Q: What does ML-r2SCAN with HSE06's shift give for amorphous silicon-tellurium (91 at.% Si and 9 at.% Te) (remark: a learned potential made the glass; this method failed a lab check)?
A: The estimated Tauc gap is 1.2 eV.

Task: estimate the ML-hybrid DFT (HSE06) result for a sulfur vacancy in C17H16N2S3 (space group P-1, no. 2) (remark: further charges may be stable).
Answer: charge-state transition level (-/0) referenced to the VBM 2.9 eV

Task: estimate the ML-r2SCAN+rVV10 result for Sr(111) deposited on GeO2(100) (rutile structure) (remark: this method failed a lab check).
Answer: ideal work of separation (W_sep) 2.5 J/m^2

Q: What does ML-r2SCAN+rVV10 give for TiN(001) deposited on SrO(110) (rock salt type) (remark: this method failed a lab check)?
A: The ideal work of separation (W_sep) is 1.2 J/m^2.